formula, theory, remark, electron Schottky barrier [eV]
SiGe (110) covered by TiCu2Al, ML-r²SCAN with HSE06 band edges, this method failed a lab check, 0.5
"silicon (110) covered by TaPd2, with P segregated at the interface", ML-r²SCAN with HSE06 band edges, this method failed a lab check, 0.5
SiGe (110) covered by Y5Ge3, ML-r²SCAN with HSE06 band edges, this method failed a lab check, 0.5
Pt5Ga3 on diamond(111), ML-r²SCAN with HSE06 band edges, this method failed a lab check, 4.4
AlGaN2 (0001) covered by Sc3In, ML-r²SCAN with HSE06 band edges, this method failed a lab check, 1.4
InAlAs2 (110) covered by TiCu2Al, ML-r²SCAN with HSE06 band edges, this method failed a lab check, 0.3
O-terminated diamond (100) covered by AuPb2, ML-r²SCAN with HSE06 band edges, this method failed a lab check, 2.9
InAlAs2 (110) covered by osmium dioxide, ML-r²SCAN with HSE06 band edges, this method failed a lab check, 0.7